# Estimates from a network trained on simulations for materials that may not exist

[ML-r2SCAN meta-GGA] Ir5Li3 [P63/mcm]: widest phonon gap = 76 cm-1
[ML-r2SCAN meta-GGA] CsTlP2S6 [Pmmn]: widest phonon gap = 107 cm-1
[ML-r²SCAN+rVV10] Y4GeSe4 [C2/m]: widest phonon gap = 0 cm-1
[ML-r2SCAN meta-GGA] RaNi4TiO(PO4)4 [P42_12]: widest phonon gap = 196 cm-1
[ML-r²SCAN+U] Mg2Mn4V3O17 [P-1]: widest phonon gap = 63 cm-1
[ML-r2SCAN meta-GGA] YAl4Cu3Ag4Pt6 [Pm]: widest phonon gap = 30 cm-1
[ML-r²SCAN+U] Al2MoO6 [I4_1/amd]: widest phonon gap = 35 cm-1
[ML-r2SCAN meta-GGA] Ca2H3I [P-3m1]: widest phonon gap = 227 cm-1
[ML-r²SCAN+rVV10] ZnPtCl6 [P-31c]: widest phonon gap = 55 cm-1
[ML-r²SCAN+U] Li2NiCoO4 [C2/c]: widest phonon gap = 0 cm-1
[ML-r²SCAN+U] ScCrO4 [C222_1]: widest phonon gap = 177 cm-1
[ML-r2SCAN meta-GGA] SrY3In3Ga4Ni4Au2 [P4mm]: widest phonon gap = 6 cm-1
[ML-r²SCAN+U] Ba4Pd3O7(FeO3) [Amm2]: widest phonon gap = 32 cm-1
[ML-r2SCAN meta-GGA] K2FeN6 [Pa-3]: widest phonon gap = 959 cm-1
[ML-r2SCAN meta-GGA] Ba4BiFeO8 [Cmmm]: widest phonon gap = 6 cm-1
[ML-r2SCAN meta-GGA] ZrRu9Pb2O24 [P63/mmc]: widest phonon gap = 25 cm-1